Machine-learning estimates for possibly hypothetical materials (not calculations):

ML-r²SCAN predicts that Be3 Pt5 (P4/mmm, #123) has a mean linear thermal expansion at 300 K of 9 ppm/K.

ML-r²SCAN+U gives GdLuO3 (Pnma) a mean linear thermal expansion at 300 K of 8 ppm/K.

ML-r²SCAN, quasi-harmonic to first order predicts that CaThV2O8 (I-4) has a mean linear thermal expansion at 300 K by r2SCAN of 8 10⁻⁶/K.

ML-r²SCAN, quasi-harmonic to first order predicts that Ti4NbCo5 (R-3m) has a mean linear thermal expansion at 300 K by r2SCAN of 7 10⁻⁶/K.

ML-r²SCAN, quasi-harmonic to first order gives Ni2 Os4 Sc3 (C2/m, #12) a mean linear thermal expansion at 300 K by r2SCAN of 7 10⁻⁶/K.

ML-r²SCAN, quasi-harmonic to first order predicts that N4 Sb1 Th4 (I4/mmm, #139) has a mean linear thermal expansion at 300 K by r2SCAN of 7 10⁻⁶/K.

ML-r²SCAN, quasi-harmonic to first order gives Cu8 Ru1 (I4/mmm, #139) a mean linear thermal expansion at 300 K by r2SCAN of 14 10⁻⁶/K.

ML-r²SCAN, quasi-harmonic to first order predicts that Au3 Nb2 Sn3 (P6_3/mcm, #193) has a mean linear thermal expansion at 300 K by r2SCAN of 12 10⁻⁶/K.